Estimated by a model fitted to DFT

Compound & Theory & Remark & Work of separation W_sep [J m⁻²] \\
\hline
Ca(111) on B-ended AlB2(0001) (aluminium diboride structure) & ML-predicted r2SCAN+rVV10 & this method has passed no lab check, and failed one on pairs that react & 3.09 \\
film of bcc V(100) on Pu2C3-type Y2C3(100) & ML-predicted r2SCAN+rVV10 & - & 3.3 \\
C2 Ni5Ge3(110) on P63/mmc Mg(10-11) & ML-predicted r2SCAN+rVV10 & - & 2.39 \\
film of tetragonal TiAl(001) on tetragonal SrWO4(001) & ML-predicted r2SCAN+rVV10 & this method failed a lab check: work of separation & 1.94 \\
film of rhombohedral Ba2BiSbO6(11-20) on cubic InP(100) & ML-predicted r2SCAN+rVV10 & - & 0.72 \\
CuAu(101) bonded to BN(0001) (layered boron nitride type) & ML-predicted r2SCAN+rVV10 & this method failed its lab check & 0.44 \\
film of cubic LuS(100) on cubic RbF(100) & ML-predicted r2SCAN+rVV10 & this method failed a lab check: work of separation & 0.96 \\
film of hexagonal Ti2AlC(0001) on CsCl-type PrCd(111) & ML-predicted r2SCAN+rVV10 & - & 2.69 \\
film of AlB2-type ThNi2(10-11) on orthorhombic YGe(001) & ML-predicted r2SCAN+rVV10 & - & 2.34 \\
film of hexagonal Tc(0001) on antifluorite Rh2P(111) & ML-predicted r2SCAN+rVV10 & - & 3.36 \\
film of orthorhombic Rb2S3(110) on monoclinic BiVO4(110) & ML-predicted r2SCAN+rVV10 & - & 0.48 \\
Cmce Bi2TeO6(010) on Fd-3m MgSc2S4(100) & ML-predicted r2SCAN+rVV10 & - & 1.62 \\
P63/mmc V2GaC(0001) on I-42d SiO2(001) & ML-predicted r2SCAN+rVV10 & this method failed a lab check: work of separation & 2.92 \\
film of orthorhombic NiSi(001) on cubic Sc2O3(110) & ML-predicted r2SCAN+rVV10 & this method failed a lab check: work of separation & 2.14 \\
film of cubic TaC(100) on cubic SiC2N4(100) & ML-predicted r2SCAN+rVV10 & this method failed a lab check: work of separation & 1.21 \\
film of hexagonal YCu5(10-10) on cubic ScAl3(111) & ML-predicted r2SCAN+rVV10 & - & 2.65 \\